{"compound": "orthorhombic BiAsS₃", "space_group": "Pnma", "system": "(001) surface, from the bulk band edges", "method": "ML-HSE06 hybrid DFT", "ionization energy [eV]": 5.93}